Estimates for ideal, clean interfaces

Formula	Functional	Remark	Result
L12 VRh3(110) on top of orthorhombic LaFeO3(100)	ML-r2SCAN+rVV10	this method failed a lab check: work of separation	work of separation (WoS) 2.78 J/m²
cubic HfO2(110) on top of cubic MgS(100)	ML-r2SCAN+rVV10	-	work of separation (WoS) 0.52 J/m²
Fm-3m PtSn2(110) on Fm-3m Mg2Si(110)	ML-r2SCAN+rVV10	this method failed a lab check: work of separation	work of separation (WoS) 1.76 J/m²
TaN(10-11) (P-62m) on top of tetragonal Hf3Ge2(110)	ML-r2SCAN+rVV10	-	work of separation (WoS) 3.49 J/m²
3C-Ag(111) on top of hexagonal Ta3AlC2(0001)	ML-r2SCAN+rVV10	-	work of separation (WoS) 3.19 J/m²
body-centered cubic W(110) on top of tetragonal PdHg(101)	ML-r2SCAN+rVV10	-	work of separation (WoS) 3.46 J/m²
P63/m Nb3S4(10-10) on Cmcm BaPd(010)	ML-r2SCAN+rVV10	-	work of separation (WoS) 1.23 J/m²
P-6m2 MoP(10-10) on Im-3m Cs(110)	ML-r2SCAN+rVV10	-	work of separation (WoS) 1.3 J/m²
Sr(111) on Nb2C(0001) (anti-CdI2 type)	ML-r2SCAN+rVV10	this method has passed no lab check, and failed one on pairs that react	interfacial cleavage energy 2 J/m²
hexagonal Nb2AlC(0001) on top of tetragonal ZnP2(001)	ML-r2SCAN+rVV10	this method failed a lab check: work of separation	work of separation (WoS) 2.48 J/m²
FeB-type TiB(101) on top of cubic LaRu2(100)	ML-r2SCAN+rVV10	-	work of separation (WoS) 4.2 J/m²
C15 PrPt2(100) on top of fcc Cu(110)	ML-r2SCAN+rVV10	-	work of separation (WoS) 3.04 J/m²
orthorhombic GdScO3(001) on top of orthorhombic RuP2(001)	ML-r2SCAN+rVV10	-	work of separation (WoS) 1.8 J/m²
Pb(111) on TaN(001) (rock salt structure)	ML-r2SCAN+rVV10	this method has passed no lab check, and failed one on pairs that react	interfacial cleavage energy 1.17 J/m²
hexagonal Ti2InN(0001) on top of ilmenite-type CaSnO3(10-14)	ML-r2SCAN+rVV10	this method failed a lab check: work of separation	work of separation (WoS) 3.9 J/m²
Hf(0001) on CaTiO3(001) (orthorhombic perovskite type)	ML-r2SCAN+rVV10	this method failed a lab check: a work of adhesion's change between two substrates	interfacial cleavage energy 2.46 J/m²
R-3m PdCoO2(01-15) on P4/mmm FeNi(101)	ML-r2SCAN+rVV10	-	work of separation (WoS) 3.01 J/m²
Pnma PtSi(011) on Pm-3m NdHg(110)	ML-r2SCAN+rVV10	-	work of separation (WoS) 2.39 J/m²
cubic CuCl(110) on top of β-Li3Sb(110)	ML-r2SCAN+rVV10	-	work of separation (WoS) 0.85 J/m²
3C-Ag(100) on top of orthorhombic Ni3B(010)	ML-r2SCAN+rVV10	-	work of separation (WoS) 3 J/m²
hexagonal AuSn(10-10) on top of orthorhombic BaZnF4(010)	ML-r2SCAN+rVV10	this method failed a lab check: work of separation	work of separation (WoS) 0.4 J/m²
tetragonal TiGa3(001) on top of orthorhombic Bi2SiO5(110)	ML-r2SCAN+rVV10	this method failed a lab check: work of separation	work of separation (WoS) 1.88 J/m²
cubic FeNi3(111) on top of cubic CeO2(111)	ML-r2SCAN+rVV10	this method failed a lab check: work of separation	work of separation (WoS) 1.98 J/m²
Zr(0001) on TiAl-terminated Ti3AlN(111) (antiperovskite type)	ML-r2SCAN+rVV10	this method has passed no lab check, and failed one on pairs that react	interfacial cleavage energy 3.86 J/m²
Ni(111) on LiCl(110) (rock salt type)	ML-r2SCAN+rVV10	this method failed a lab check: a work of adhesion's change between two substrates	interfacial cleavage energy 0.66 J/m²
CuZn(110) on NiGe(111) (MnP structure)	ML-r2SCAN+rVV10	this method has passed no lab check, and failed one on pairs that react	interfacial cleavage energy 2.3 J/m²
R-3c LaCuO3(01-12) on P63mc ZnO(11-20)	ML-r2SCAN+rVV10	this method failed a lab check: work of separation	work of separation (WoS) 2.48 J/m²
orthorhombic ZrPtGe(100) on top of orthorhombic perovskite SrNbO3(010)	ML-r2SCAN+rVV10	-	work of separation (WoS) 2.99 J/m²
tetragonal MoSi2(101) on top of orthorhombic SiSe2(010)	ML-r2SCAN+rVV10	this method failed a lab check: work of separation	work of separation (WoS) 0.37 J/m²
CrSi2-type TaGe2(10-11) on top of body-centered cubic Ta(110)	ML-r2SCAN+rVV10	-	work of separation (WoS) 3.93 J/m²
cubic LiZn(100) on top of cubic SrF2(111)	ML-r2SCAN+rVV10	this method failed a lab check: work of separation	work of separation (WoS) 0.49 J/m²
C2/m CuAl(001) on Pm-3m Ti3AlN(111)	ML-r2SCAN+rVV10	-	work of separation (WoS) 3.29 J/m²